These calculated values have been blurred a little, so none is exact.

We report the approximate HSE06 change in ΔE_v and ΔE_c (Si₀.₅Ge₀.₅ − Ge) for Pb in place of Ge or Si at the interface of Si0.5Ge0.5 on Ge(001) (1.55×10¹⁴ per cm²) (remark: the alloy is an ordered stand-in) as about -0.01 eV.
Entry for P in place of N at the interface of Al0.25Ga0.75N on GaN(0001) (2.85×10¹⁴ per cm²): approximate r²SCAN shift in band alignment of Al₀.₂₅Ga₀.₇₅N with respect to GaN = about -0.18 eV.
With exchange and correlation described by approximate HSE06, the change in ΔE_v and ΔE_c (Si₀.₅Ge₀.₅ − Si) for Pb in place of Ge or Si at the interface of Si0.5Ge0.5 on Si(111) (1.95×10¹⁴ per cm²) (remark: the alloy is an ordered stand-in) is about 0.0 eV.
For scandium sitting on gallium or indium sites where the In₀.₂₅Ga₀.₇₅As layer meets the underlying GaAs(001) (1.56×10¹⁴/cm²), the shift in band alignment of In₀.₂₅Ga₀.₇₅As with respect to GaAs at the approximate r²SCAN level of theory is about 0.02 eV.
For P in place of Sb at the interface of InAs on GaSb(001) (1.33×10¹⁴ per cm²), the shift in band alignment of InAs with respect to GaSb at the approximate HSE06 level of theory is about 0.02 eV.
In this work, the impurity-induced band-offset change (Ge minus Si) for O in an interfacial interstitial site of the Ge-on-Si(111) heterostructure (1.95×10¹⁴/cm²) at the approximate r²SCAN level is 0.0 eV.
System: Pb in place of Ge or Si at the interface of Si on Si0.75Ge0.25(001) (1.66×10¹⁴ per cm²) (remark: the alloy is an ordered stand-in); functional: approximate HSE06; shift of ΔE_v and ΔE_c (Si − Si₀.₇₅Ge₀.₂₅): 0.0 eV.
The impurity-induced band-offset change (Ge minus Si) for a substitutional Sn impurity (Ge or Si site) at the Ge-on-Si(111) interface (1.95×10¹⁴/cm²), according to approximate r²SCAN, is -0.01 eV.
Approximate r²SCAN | Sb in place of As at the interface of Al0.25Ga0.75As on GaAs(001) (0.78×10¹⁴ per cm²) | shift in band alignment of Al₀.₂₅Ga₀.₇₅As with respect to GaAs | 0.00 eV
If approximate r²SCAN is used for O_i at the Si/Si₀.₇₅Ge₀.₂₅(001) heterointerface (0.83×10¹⁴/cm²) (remark: the alloy is an ordered stand-in; a nearly equal site gives another shift), the resulting shift of ΔE_v and ΔE_c (Si − Si₀.₇₅Ge₀.₂₅) is about 0.0 eV.
